Surrogate-model predictions

We ran ML-hybrid DFT (HSE06) on the B_In–Ti_In complex in bixbyite In₂O₃ (remark: shallow levels aren't counted) and found that its (2+/+) charge transition level below the CBM is 2.12 eV.

When the N_O–P_O complex in beta-Ga₂O₃ (#12) is calculated with surrogate hybrid DFT (HSE06) (remark: shallow levels aren't counted), the (0/2-) charge transition level below the CBM is 0.56 eV.

We ran ML-estimated hybrid DFT (HSE06) on the Ag_C–Nᵢ complex in 4H-CSi (#186) (remark: shallow levels aren't counted) and found that its (0/-) charge transition level below the CBM is 1.45 eV.

When the Mg_Sn–Kᵢ complex in cassiterite (O₂Sn) is calculated with estimated hybrid DFT (HSE06) (remark: shallow levels aren't counted), the (0/-) charge transition level below the CBM is 2.03 eV.

When the Nb_Hf–Sc_Hf complex in o-HfO₂ (#29) is calculated with ML-estimated hybrid DFT (HSE06) (remark: shallow levels aren't counted), the (+/0) charge transition level below the CBM is 5.52 eV.

When the B_N–Fᵢ complex in hexagonal BN is calculated with surrogate hybrid DFT (HSE06) (remark: shallow levels aren't counted), the (+/0) charge transition level below the CBM is 4.04 eV.

When the Clᵢ–Hᵢ complex in C (#227) is calculated with ML-hybrid DFT (HSE06) (remark: shallow levels aren't counted), the (2+/+) charge transition level below the CBM is 5.28 eV.

When the Cd_Zn–Sn_Zn complex in zinc-blende SZn is calculated with surrogate hybrid DFT (HSE06) (remark: shallow levels aren't counted), the (2+/0) charge transition level below the CBM is 1.44 eV.

We ran ML-hybrid DFT (HSE06) on the Cuᵢ–Siᵢ complex in α-quartz O₂Si (#154) (remark: shallow levels aren't counted) and found that its (0/-) charge transition level below the CBM is 1.36 eV.